Approximate values from a learned model for materials that may not exist (not first-principles results):

cobalt monosilicide on a β-Ga2O3(-201) substrate by ML-r2SCAN with HSE06 band edges (remark: this method failed a lab check) -> barrier height Φ_Bp 4.2 eV
RhSn2 on a Ga2AsSb(001) substrate by ML-r2SCAN with HSE06 band edges (remark: this method failed a lab check) -> barrier height Φ_Bp 0.2 eV
TiPt8 on an O-terminated diamond(001) substrate by ML-r2SCAN with HSE06 band edges (remark: this method failed a lab check) -> barrier height Φ_Bp 2.2 eV
Nb3Te on a zinc telluride (001) substrate by ML-r2SCAN with HSE06 band edges (remark: this method failed a lab check) -> barrier height Φ_Bp 0.6 eV
YZn12 on a gallium nitride (0001) substrate by ML-r2SCAN with HSE06 band edges (remark: this method failed a lab check) -> barrier height Φ_Bp 2.1 eV
CaSi on 4H-SiC(000-1) by ML-r2SCAN with HSE06 band edges (remark: this method failed a lab check) -> barrier height Φ_Bp 0.7 eV
TaNi3 on an aluminum arsenide (110) substrate by ML-r2SCAN with HSE06 band edges (remark: this method failed a lab check) -> barrier height Φ_Bp 1.2 eV
PtIn2 on a gallium arsenide (110) substrate by ML-r2SCAN with HSE06 band edges (remark: this method failed a lab check) -> barrier height Φ_Bp 0.4 eV